Surrogate-model predictions

3C-SiC in F-43m, K on the Si sublattice paired with Se on the Si sublattice at nearest-neighbour distance by ML-predicted HSE06 (remark: shallow levels aren't counted) => E(0/-1) − E_VBM 1.17 eV
silicon, complex of Ag occupying one Si site and interstitial Si at nearest-neighbour separation by estimated HSE06 => binding energy (positive if they attract) (Ag_Si(-1) + Si_i(0) → Ag_Si–Si_i(-1)) 2.84 eV
HfZrO4 in Pc, interstitial O next to the As-on-Zr substitution, an ordered alloy by ML-estimated HSE06 => binding energy (positive if they attract) (As_Zr(+1) + O_i(-2) → As_Zr–O_i(-1)) 0.87 eV
α-Al2O3, Sc on Al's site next to Si on Al's site by estimated HSE06 => binding energy for E_F pinned at the valence band's top -0.12 eV